Pd, isolated Ga solute atom / ML-r2SCAN / heat of solution from its element -2.02 eV